Estimated by a model fitted to DFT

ML-predicted r2SCAN predicts that diffusing Ba interstitials in the +2 charge state in rutile TiO2 has a migration enthalpy of 1.83 eV.
ML-predicted r2SCAN gives Co migration by the interstitial mechanism in BN (space group F-43m) (zinc-blende, charge +1) a diffusion barrier of 1.32 eV.
surrogate r2SCAN predicts that interstitial I with charge -1 in GaAs (zinc-blende) has an energy barrier for diffusion (excluding formation) of 0.94 eV.
estimated r2SCAN gives mobile interstitial I in the -1 charge state in wurtzite GaN a hopping barrier for long-range diffusion of 1.33 eV.
ML-predicted r2SCAN gives mobile interstitial S with charge -2 in rutile SnO2 an energy barrier for diffusion (excluding formation) of 0.4 eV.
ML-estimated r2SCAN predicts that I(O) diffusing via V(O) [+3] in zircon, ZrSiO4 has a migration barrier of 3.11 eV.
ML-r2SCAN predicts that La migration by the vacancy mechanism in Ag (space group Fm-3m) (fcc, on Ag's site, paired with a vacancy of Ag) has a kinetic barrier to long-range diffusion of 0.98 eV.
ML-estimated HSE06 gives vanadium hopping between interstitial positions in bixbyite Sc$_{2}$O$_{3}$ (space group Ia$\bar{3}$, #206) (+3 charge state) a migration barrier of 1.93 eV.
estimated r2SCAN gives Ru interstitial, q = 0 in Ge (space group Fd-3m) (diamond-cubic) a migration barrier of 0.74 eV.
surrogate HSE06 predicts that interstitial C diffusion in ZnTe (space group F-43m) (zinc-blende, charge +2) has a hopping barrier for long-range diffusion of 0.89 eV.
ML-predicted HSE06 predicts that vacancy-mediated Cl_Si (V_Si partner) with charge +1 in SiC (3C) has a kinetic barrier to long-range diffusion of 5.72 eV.
ML-predicted r2SCAN predicts that Ni atom at an interstitial site in charge state 0 in SiGe, ordered as zinc blende (the real alloy is random) has a long-range migration barrier of 0.48 eV.
ML-r2SCAN gives S on interstitial sites in the 0 charge state in ZnSe (zinc-blende) a migration barrier of 0.65 eV.
ML-predicted r2SCAN gives C on the O site paired with a O vacancy carrying total charge -2 in Y3Al5O12 (garnet) a rate-limiting migration barrier of 3.58 eV.
ML-estimated r2SCAN gives Cu in interstitial configuration [+2] in bulk 2H-MoS2 a migration energy of 0.57 eV.
ML-predicted r2SCAN predicts that vacancy-mediated F_S (V_S partner) in charge state +3 in ZnS (zinc-blende) has an energy barrier for diffusion (excluding formation) of 1.61 eV.
ML-estimated r2SCAN predicts that Re atom at an interstitial site in charge state +3 in Si2N2O (space group Cmc21) (orthorhombic) has a migration barrier of 1.08 eV.
estimated HSE06 gives interstitially diffusing Cu [0] in CaF2 (space group Fm-3m) (fluorite-type) a long-range migration barrier of 1.18 eV.
ML-predicted r2SCAN predicts that interstitial Cr with charge 0 in BAs (space group F-43m) (zinc-blende) has a kinetic barrier to long-range diffusion of 2.25 eV.
ML-estimated r2SCAN gives O hopping via vacancies in AlN (space group P63mc) (wurtzite, on N's site, paired with a vacancy of N, charge +4) a hopping barrier for long-range diffusion of 2.46 eV.
ML-HSE06 predicts that the -1 state of the Re_Zr-V_Zr pair in ZrO2 (space group P21/c) (monoclinic) has an activation energy for migration of 3.34 eV.
estimated r2SCAN gives Ga interstitial in the +3 charge state in BeO (space group P63mc) (wurtzite) a migration energy of 1.51 eV.
ML-r2SCAN predicts that interstitial La, q = +3 in rutile GeO2 has a long-range migration barrier of 2.02 eV.
ML-predicted r2SCAN meta-GGA gives vanadium migration by the interstitial mechanism in InP (space group F-43m) (zinc-blende, charge +4) a migration barrier of 1.99 eV.
surrogate r2SCAN gives Y on the Hf site paired with a Hf vacancy with charge -5 in HfO2 (monoclinic) a migration barrier of 2.75 eV.
ML-r2SCAN predicts that interstitial Ar in charge state 0 in InGaZnO4 (ordered crystalline) has a migration barrier of 0.86 eV.
surrogate r2SCAN predicts that mobile interstitial C, q = +4 in In2O3 (bixbyite) has a migration barrier of 1.69 eV.
estimated r2SCAN predicts that Na atom at an interstitial site, q = +1 in MgO (space group Fm-3m) (rock-salt) has a hopping barrier for long-range diffusion of 1.12 eV.
surrogate r2SCAN predicts that the +1 state of vacancy-assisted Ga on C sites (with V_C) in C (space group Fd-3m) (diamond-cubic) has a migration enthalpy of 9.41 eV.
estimated r2SCAN predicts that Cd(i) in charge state 0 in LaAlO3 (rhombohedral) has an activation energy for migration of 1.01 eV.
estimated HSE06 predicts that C on N moving with a neighbouring V_N in the 0 charge state in Si3N4 (β-phase) has a migration barrier of 5.15 eV.
ML-estimated HSE06 predicts that La atom at an interstitial site with charge +3 in zinc-blende AlAs has a migration enthalpy of 1.61 eV.